1. cubic SrCaRuH6 (space group F-43m): ML-r²SCAN predicted Eg 2.80 eV
2. InAlSe2 (space group C2/c), Se on In's site: ML-HSE06 (remark: further charges may be stable) (0/+1) CTL above the VBM 0.21 eV
3. Ta3CrB8 (space group P6/mmm): ML-r²SCAN heat of formation -0.61 eV per atom
4. monoclinic BeZnSe2S3 (space group P21): ML-HSE06 predicted Eg 2.07 eV
5. AlPa2TaN6 (space group P21/c): ML-r²SCAN effective mass of holes 0.98 m_e
6. Rh3Mo on amorphous ZrO2: ML-r²SCAN (remark: a learned potential made the glass) work of adhesion Wad for rigid separation 2.00 J m⁻²
7. Co3Fe/alumina gate stack, interfacial oxygen 4.5 nm⁻²: ML-r²SCAN (remark: a learned potential made the glass; this method failed a lab check) effective workfunction Φ_eff 5.17 eV
8. TlTa6Se8 (space group P-6): ML-r²SCAN G-modulus 56 GPa